Ca$_{3}$IBr$_{5}$ [No. 65]
functional: ML-r2SCAN
bulk modulus B: 17 GPa

TlGa$_{3}$Te$_{8}$Cl$_{12}$ [No. 69]
functional: ML-r2SCAN+rVV10
estimated bandgap: 1.1 eV

K$_{4}$Ho$_{3}$BiTe$_{8}$ [No. 5]
functional: ML-r2SCAN
r2SCAN high-frequency relative permittivity: 6.7

CaZn$_{7}$Hg$_{8}$F$_{32}$ [No. 88]
functional: ML-r2SCAN
estimated bandgap: 2.3 eV

β-Al0.5In0.5GaO3/β-Ga2O3 on β-AlInO3(−201)
functional: an ML model of a dielectric-dependent hybrid+SOC
remark: this method failed a lab check
CBO (β-Ga$_{2}$O$_{3}$ − β-Al$_{0.5}$In$_{0.5}$GaO$_{3}$): -0.3 eV

Ca$_{15}$Ta$_{5}$As$_{9}$P$_{6}$O$_{5}$ [No. 62]
functional: ML-r2SCAN
estimated bandgap: 0.8 eV

In$_{2}$La$_{2}$Se$_{3}$ [No. 166], (10$\bar{1}$7) facet
functional: ML-r2SCAN+rVV10
work function: 3.3 eV

Ac$_{2}$Al$_{4}$O$_{9}$ [No. 20]
functional: ML-r2SCAN
Tr(κ$_{L}$)/3 of the isotopically pure material at 300 K (BTE, r2SCAN functional): 2.8 W/m·K

LiGaTiGeO$_{6}$ [No. 1]
functional: ML-r2SCAN
remark: without LO-TO splitting
highest Γ-point phonon frequency: 825 cm-1

BaSrTi$_{2}$N$_{4}$ [No. 9]
functional: ML-r2SCAN
optical dielectric constant: 6.6

ScInS$_{3}$ [No. 36]
functional: ML-r2SCAN+rVV10
Tr(κ$_{L}$)/3 of the isotopically pure material at 300 K (BTE, r2SCAN functional): 5 W/m·K

Y(0001) coating on corundum-type Al$_{2}$O$_{3}$(11$\bar{2}$0)
functional: ML-r2SCAN+rVV10 with HSE06 band edges
φ$_{Bn}$: 2.5 eV

BaCaHfNbGe2 [Pc]
functional: ML-revTPSS
formation energy: -0.5 eV per atom

tetragonal NdNi2P2 [I4/mmm, #139]
functional: ML-r2SCAN, quasi-harmonic to first order
mean linear thermal expansion coefficient at 300 K from r2SCAN: 12 ppm/°C

YBiSe$_{3}$ [No. 11], $\mathrm{Se_{Bi}}$ defect
functional: ML-HSE06
remark: further charges may be stable
ε(0/-) − E$_{v}$: 0.9 eV

amorphous aluminum barium strontium boron oxide (Al$_{0.39}$Ba$_{0.28}$Sr$_{0.24}$B$_{0.09}$O$_{1.24}$)
functional: ML-r2SCAN+rVV10
remark: a learned potential made the glass
mass density (ρ): 4.2 g/cc

Ni3As2H4WO12 [P1]
functional: ML-r2SCAN+U
remark: without LO-TO splitting
highest Γ-point phonon frequency: 3580 cm-1

BaCaV$_{7}$Si$_{2}$ [No. 200], (201) facet
functional: ML-r2SCAN
work function: 3.1 eV

PdInTeO$_{6}$ [No. 102]
functional: ML-r2SCAN
modulus of elasticity in shear: 62 GPa

Ba$_{3}$(LaH$_{4}$)$_{3}$(LaO$_{3}$) [No. 36], migration of the barium vacancy, ion charge: 2, path: the easiest
functional: ML-HSE06 on a learned potential's paths
migration energy: 1.1 eV

La3RhO [Imm2]
functional: ML-HSE06
estimated bandgap: 0.0 eV

largely disordered LaMo on a-Al$_{2}$O$_{3}$
functional: ML-r2SCAN
remark: a learned potential made the glass
unrelaxed work of separation: 3.4 J/m^2

amorphous Ge17Sb13Ga18Se52
functional: ML-r2SCAN+D3
remark: a learned potential made the glass
estimated bandgap without tail states: 1.6 eV

La$_{2}$BeAl$_{2}$O$_{7}$ [No. 113], (101) facet
functional: ML-r2SCAN
surface energy: 1.2 J/m^2

La$_{3}$Sn$_{7}$/F-terminated diamond(100) stack
functional: ML-r2SCAN
γ$_{int}$: -3.3 J/m^2

SrSi/Ge(111) stack
functional: ML-r2SCAN
γ$_{int}$: -0.1 J/m^2

Hf$_{6}$Si$_{6}$TcNi$_{2}$ [No. 127], (221) facet
functional: ML-r2SCAN
surface energy: 2.1 J/m^2

HgNi2S3 [Cc], S on Ni's site
functional: ML-r2SCAN+rVV10 with HSE06 band edges
remark: further charges may be stable
ε(+/0) − E$_{v}$: 0.7 eV

amorphous Ge-Te-Si-S (26 at.% Te, 19 at.% Si and 11 at.% S, balance Ge)
functional: ML-r2SCAN+rVV10
remark: a learned potential made the glass
mass density (ρ): 4.5 g/cc

Cd$_{4}$ZnS$_{5}$ [No. 82]
functional: ML-r2SCAN and r2SCAN+rVV10
static ε$_{r}$: 9

Ba$_{4}$Mg$_{9}$Pd$_{10}$Rh$_{3}$Au$_{30}$ [No. 36]
functional: ML-r2SCAN
estimated bandgap: 0.0 eV

C$_{3}$S$_{8}$ [No. 2]
functional: ML-HSE06
estimated bandgap: 2.3 eV